Estimates, from a fitted model

# ML-estimated E_g [eV]; ML-estimated modulus of compression [GPa]; ML-estimated volume per atom [Å³]
Sb₀.₇₃Bi₀.₂₇ISe: 1.5 22.2 31.5
AlOCl0.19Br0.81: 6.2 35.1 18.69
SnH₅CI₂.₅₈Br₀.₄₂N₂: 1.7 10.0 20.5
SrBi₂O₄: 3.1 26.5 18.19
In₂CuPO₂: 1.0 101 16.18
Bi₁.₈La₀.₂Se₃: 0.46 44.3 28.5
Cs₀.₅Li₀.₅Cl: 8.2 19.3 28.1
Y0.01La3.99Se3O4: 1.9 78 21.0
Na₂BaGeO₄: 4.9 67 15.10
Pbcn AuSeF: 1.7 35.9 19.54
Sr(AuO)₂: 2.9 78 17.19
Li₃Fe₂BO₆: 2.5 108 9.50
Sr2Cr0.7Re1.3O6: 0.21 168 12.19
BeAg₂GeSe₄: 2.0 57 22.6
ScS2Ag: 2.1 69 19.86
KYZnSe₃: 2.5 30.0 27.2
Cd₀.₇₇Zn₀.₂₃O: 2.5 151 12.38
Cs2Zn3Se4: 3.2 26.3 28.8
Cs₂Se₀.₉₅Sn₀.₀₅Br₆: 2.2 13.3 34.4
Rb₀.₈K₀.₂La₂TaO₆: 4.6 86 16.25
Ba(ZnN)₂: 1.4 90 15.41
Ga₀.₄Rh₁.₆O₃: 1.9 246 10.36
Tl2S0.18O2.82: 2.4 61 17.12
CeFe₄Ni₃O₁₂: 1.5 191 10.34
Cs₂ZrCl₄Br₂: 4.0 12.8 32.8
K₃PrAs₂S₈: 2.3 18.9 27.8
ordered TlInTe₀.₅S₁.₅: 1.9 29.4 27.1
K0.2Rb0.8H: 4.6 11.8 26.2
Fm-3m Mg₂Ge₀.₀₂Si₀.₉₈: 0.8 55 21.4
P2₁/c TiSO₄: 3.0 35.5 12.77
Ce₀.₁₄Nd₀.₈₆HSe: 1.5 77 18.92
NaGdGa₂Se₅: 2.4 35.1 25.3